| compound | symmetry | system | theory | ionization potential (IP) [eV] |
|---|---|---|---|---|
| SrSn3Te4 | R-3m | (01-18) surface | ML-r2SCAN+rVV10 | 4.21 |
| Ba3AsN | C2/m | (151) surface | ML-r2SCAN | 2.36 |